amorphous As21Ta10S69 by an ML model of a learned potential -> mass density 3.1 g/cm3
amorphous Si92La8 oxynitride with 21% N by an ML model of a learned potential -> mass density 2.8 g/cm3
amorphous Al55Si45 oxynitride with 22% N by an ML model of a learned potential -> mass density 2.8 g/cm3
amorphous Al53Si47 oxynitride with 21% N by an ML model of a learned potential -> mass density 2.7 g/cm3
amorphous 81SiO2–11.9Ta2O5–7.1La2O3 (mol%) by an ML model of a learned potential -> mass density 3.7 g/cm3
amorphous Si46Y39Al15 oxynitride with 38% N by an ML model of a learned potential -> mass density 3.9 g/cm3
amorphous As55Al26Sr19 oxide by an ML model of a learned potential -> mass density 3.6 g/cm3
amorphous 68.7SiO2–28.7MgO–2.6Y2O3 (mol%) by an ML model of a learned potential -> mass density 2.5 g/cm3
amorphous Ge17Si6Se77 by an ML model of a learned potential -> mass density 3.8 g/cm3
amorphous 65Al2O3–35La2O3 (mol%) by an ML model of a learned potential -> mass density 4.3 g/cm3
amorphous GeO1.854N0.098 by an ML model of a learned potential -> mass density 3.3 g/cm3
amorphous Ge17Sb22Se40Te21 by an ML model of a learned potential -> mass density 5.0 g/cm3
amorphous Si0.78Sr0.22O1.104N0.451 by an ML model of a learned potential -> mass density 3.0 g/cm3
amorphous Si53Al36Ti11 oxide by an ML model of a learned potential -> mass density 2.5 g/cm3
amorphous Si0.6Ti0.4O1.714N0.19 by an ML model of a learned potential -> mass density 2.9 g/cm3
amorphous As28Si9Te8S55 by an ML model of a learned potential -> mass density 2.9 g/cm3
amorphous 71SrO–21SiO2–8MgO (mol%) by an ML model of a learned potential -> mass density 4.0 g/cm3
amorphous Si20As12Ge11Se40Ga17 by an ML model of a learned potential -> mass density 4.2 g/cm3
amorphous 47.1Al2O3–52.9SiO2 (mol%) by an ML model of a learned potential -> mass density 2.6 g/cm3
amorphous GaO1.036N0.309 by an ML model of a learned potential -> mass density 4.4 g/cm3
amorphous 36.1Al2O3–54.4SiO2–9.5TiO2 (mol%) by an ML model of a learned potential -> mass density 2.6 g/cm3
amorphous Si0.65Al0.27Sc0.08O1.373N0.301 by an ML model of a learned potential -> mass density 2.6 g/cm3
amorphous Ge7Ga7S86 by an ML model of a learned potential -> mass density 2.2 g/cm3
amorphous As20Se64Te16 by an ML model of a learned potential -> mass density 4.5 g/cm3
amorphous As46Ga10Si10Te34 by an ML model of a learned potential -> mass density 4.8 g/cm3
amorphous As67Ta24Y9 oxynitride with 31% N by an ML model of a learned potential -> mass density 5.3 g/cm3
amorphous Si0.65Ta0.21Al0.14O1.43N0.403 by an ML model of a learned potential -> mass density 3.7 g/cm3
amorphous As25Sb25S50 by an ML model of a learned potential -> mass density 3.8 g/cm3
amorphous Sb61Mg34Sc5 oxynitride with 31% N by an ML model of a learned potential -> mass density 4.6 g/cm3
amorphous 89.5SiO2–4.2Al2O3–5.3MgO–1.1Sc2O3 (mol%) by an ML model of a learned potential -> mass density 2.3 g/cm3
amorphous As17Ge7Te76 by an ML model of a learned potential -> mass density 5.5 g/cm3
amorphous Si0.53Sr0.4Ti0.07O0.974N0.417 by an ML model of a learned potential -> mass density 3.5 g/cm3